{"compound": "Ca1 O2 Rb2", "space_group": "Imma", "method": "ML-hybrid DFT (HSE06)", "predicted band gap [eV]": 3.2}
{"compound": "tin sesquioxide (Sn₂O₃)", "space_group": "R-3c", "method": "ML-hybrid DFT (HSE06)", "predicted band gap [eV]": 2.6}
{"compound": "Bi1 Li5 O7 Rh1 Sr3", "space_group": "C2/m", "method": "ML-hybrid DFT (HSE06)", "predicted band gap [eV]": 1.5}
{"compound": "InScMoO6", "space_group": "P321", "method": "ML-hybrid DFT (HSE06)", "predicted band gap [eV]": 3.6}
{"compound": "I2 S2 Sr3", "space_group": "R-3m", "method": "ML-hybrid DFT (HSE06)", "predicted band gap [eV]": 4.0}
{"compound": "Li1 Lu1 O1 Se1", "space_group": "P4/nmm", "method": "ML-hybrid DFT (HSE06)", "predicted band gap [eV]": 3.6}
{"compound": "Ag1 N1 Na2", "space_group": "Immm", "method": "ML-hybrid DFT (HSE06)", "predicted band gap [eV]": 0.5}
{"compound": "Sc2VTe4", "space_group": "C2/m", "method": "ML-DD-RSH-CAM with spin-orbit coupling", "predicted band gap [eV]": 0.9}
{"compound": "Be1 Bi2 O4", "space_group": "P4₂/mbc", "method": "ML-G0W0 with spin-orbit coupling", "predicted band gap [eV]": 3.7}
{"compound": "O8 P1 S1 Y1 Zn1", "space_group": "I-4m2", "method": "ML-GW (G0W0@HSE06)", "predicted band gap [eV]": 8.2}
{"compound": "InBiTe", "space_group": "R-3m", "method": "ML-HSE06 with spin-orbit coupling", "predicted band gap [eV]": 0.0}
{"compound": "Ge7Zr5", "space_group": "P31m", "method": "ML-hybrid DFT (HSE06)", "predicted band gap [eV]": 0.0}
{"compound": "O20 S2 Si3 Sr6 Zn2", "space_group": "P-1", "method": "ML-DD-r2SCANH with spin-orbit coupling", "predicted band gap [eV]": 7.7}
{"compound": "Fr4MgW2O6F6", "space_group": "R-3", "method": "ML-hybrid DFT (HSE06)", "predicted band gap [eV]": 5.8}
{"compound": "C₁₇H₁₆BrNO₃S", "space_group": "P-1", "method": "ML-hybrid DFT (HSE06)", "predicted band gap [eV]": 4.1}
{"compound": "Ag1 Br5 O5 S3", "space_group": "P2₁/c", "method": "ML-hybrid DFT (HSE06)", "predicted band gap [eV]": 2.8}
{"compound": "C₈H₆CdClN₃O₃Se", "space_group": "P2₁", "method": "ML-hybrid DFT (HSE06)", "predicted band gap [eV]": 3.9}
{"compound": "Ba1 Ca1 O6 Se1 Sr1", "space_group": "F-43m", "method": "ML-hybrid DFT (HSE06)", "predicted band gap [eV]": 4.5}
{"compound": "Ba3 In1 O9 Pu2", "space_group": "P4/mmm", "method": "ML-hybrid DFT (HSE06)", "predicted band gap [eV]": 2.2}
{"compound": "K2 O3 Sn2", "space_group": "Pnma", "method": "ML-PBE0", "predicted band gap [eV]": 3.5}
{"compound": "In1 Sb1 Se3", "space_group": "P2₁/m", "method": "ML-DD-RSH-CAM with spin-orbit coupling", "predicted band gap [eV]": 0.7}
{"compound": "ZnC₃O₃N₅H₅", "space_group": "Cc", "method": "ML-hybrid DFT (HSE06)", "predicted band gap [eV]": 6.1}
{"compound": "Al4 Ge1 Pd1", "space_group": "P2₁/c", "method": "ML-hybrid DFT (HSE06)", "predicted band gap [eV]": 0.0}
{"compound": "B3 Mg1 N3 Se1", "space_group": "P-1", "method": "ML-hybrid DFT (HSE06)", "predicted band gap [eV]": 3.6}
{"compound": "Er(IO3)3", "space_group": "P21/c", "method": "ML-hybrid DFT (HSE06)", "remark": "4f levels left out", "predicted band gap [eV]": 5.1}
{"compound": "C₄H₄BrNaN₂O₃", "space_group": "P2₁/c", "method": "ML-hybrid DFT (HSE06)", "predicted band gap [eV]": 4.2}
{"compound": "La3CdInSe7", "space_group": "P63", "method": "ML-hybrid DFT (HSE06)", "predicted band gap [eV]": 2.6}
{"compound": "Ba1 In3 Nb1 Ni11 S12", "space_group": "Pm", "method": "ML-hybrid DFT (HSE06)", "predicted band gap [eV]": 0.1}
{"compound": "Al2 Ga1 Sb3", "space_group": "P-4m2", "method": "ML-DD-r2SCANH with spin-orbit coupling", "predicted band gap [eV]": 1.2}
{"compound": "Ca1 Pb1 Se3 Sr1", "space_group": "Pmc2₁", "method": "ML-hybrid DFT (HSE06)", "predicted band gap [eV]": 2.1}
{"compound": "Hf1 P5 Sc4", "space_group": "P6₃/mmc", "method": "ML-hybrid DFT (HSE06)", "predicted band gap [eV]": 0.0}
{"compound": "AgTaF6", "space_group": "P-31c", "method": "ML-hybrid DFT (HSE06)", "predicted band gap [eV]": 5.4}